Values estimated by a neural network for real and hypothetical materials.

When the amorphous ZrO₂/Tl₃Hf interface is calculated with ML-r²SCAN (remark: a learned potential made the glass), the unrelaxed W_sep is 1.32 J/m².

When Fe3Cu on amorphous ZrO2 is calculated with ML-r²SCAN (remark: a learned potential made the glass), the unrelaxed W_sep is 1.71 J/m².

We ran ML-r²SCAN on Ti3Ca on amorphous HfSiO4 (remark: a learned potential made the glass) and found that its unrelaxed W_sep is 2.61 J/m².

When crystalline TiWC2 on amorphous ZrO2 is calculated with ML-r²SCAN (remark: a learned potential made the glass), the unrelaxed W_sep is 1.63 J/m².

When the amorphous Al₂O₃/ReTi interface is calculated with ML-r²SCAN (remark: a learned potential made the glass), the unrelaxed W_sep is 3.35 J/m².

When crystalline Mo3WN4 on amorphous ZrO2 is calculated with ML-r²SCAN (remark: a learned potential made the glass), the unrelaxed W_sep is 2.41 J/m².

When crystalline W3Ir on amorphous HfO2 with 4.5 O/nm² between them is calculated with ML-r²SCAN (remark: a learned potential made the glass), the unrelaxed W_sep is 3.04 J/m².

When crystalline Zr3Nb on amorphous HfO2 is calculated with ML-r²SCAN (remark: a learned potential made the glass), the unrelaxed W_sep is 3.83 J/m².

When the amorphous SiO₂/Re₃Si interface is calculated with ML-r²SCAN (remark: a learned potential made the glass), the unrelaxed W_sep is 0.64 J/m².

When the amorphous SiO₂/crystalline HfMg interface is calculated with ML-r²SCAN (remark: a learned potential made the glass), the unrelaxed W_sep is 2.54 J/m².

We ran ML-r²SCAN on largely disordered TiSc on amorphous ZrO2 (remark: a learned potential made the glass) and found that its unrelaxed W_sep is 5.24 J/m².

We ran ML-r²SCAN on the amorphous ZrO₂/Mo₃In interface (remark: a learned potential made the glass) and found that its unrelaxed W_sep is 1.13 J/m².